Estimated by a model fitted to DFT

estimated r2SCAN+rVV10 gives AgMg(110) on top of rock salt-structured ZrC(110) (remark: this method has passed no lab check, and failed one on pairs that react) a separation work of 2.49 J/m^2.
estimated r2SCAN+rVV10 predicts that R-3m Pt3Te4(0001) on P6/mmm CoSn(0001) has an ideal work of separation (W_sep) of 1.52 J/m^2.
estimated r2SCAN+rVV10 predicts that SiSe₂(110) covered by SrS₂(112) has an ideal work of separation (W_sep) of 0.34 J/m^2.
estimated r2SCAN+rVV10 predicts that orthorhombic perovskite BaTiO₃(010) covered by Pd₃Sn(111) (remark: this method failed a lab check: work of separation) has an ideal work of separation (W_sep) of 0.88 J/m^2.